Surrogate-model predictions

compound, space group, system, method, energy released by the reaction Cl_S(+1) + P_W(-1) → Cl_S–P_W(0) [eV]
2H-WS2, P63/mmc, Cl_S substitution paired with P substituting for W, estimated HSE06, 0.94